Estimated by a model fitted to DFT

## germanium (Ge) (Fd3̄m), germanium-vacancy-assisted migration of germanium-site chromium, diamond-cubic, 1- charge state
surrogate HSE06 results
migration barrier: 1.03 eV

## zirconium dioxide (ZrO₂) (P2₁/c), Naᵢ diffusion, monoclinic, 1+ charge state
estimated HSE06 results
migration barrier: 2.28 eV